| Compound | Space group | System | Method | Remark | Result |
|---|---|---|---|---|---|
| Ti6PtP | C2/m | - | ML-r²SCAN | - | plasma frequency 2.36 eV |
| CaTiTeO6 | Pna21 | - | ML-r²SCAN | without LO-TO splitting | highest zone-center phonon 817 cm-1 |
| Ca₃Mn₃Rh₄ | #148 | - | ML-r2SCAN+rVV10, quasi-harmonic to first order | - | mean linear thermal expansion at 300 K by r2SCAN 11.8 10⁻⁶/K |
| Ti(0001) deposited on Zr-terminated orthorhombic perovskite-structured CaZrO₃(010) | - | - | ML-r2SCAN+rVV10 with HSE06 band edges | - | electron barrier 1.28 eV |
| largely disordered NbV on amorphous HfO2 with 4.5 O/nm² between them | - | - | ML-r²SCAN | a learned potential made the glass; this method failed a lab check | effective work function 3.87 eV |
| La₃AsS₆ | #36 | - | ML-HSE06 | - | estimated band gap 2.55 eV |
| AgZn14Al | Amm2 | (011) surface | ML-RPBE | - | adsorption energy of N by RPBE 0.53 eV |
| K₂Si₃B₁₀PtC₃ | #1 | - | ML-r²SCAN | without LO-TO splitting | highest zone-center phonon 1351 cm-1 |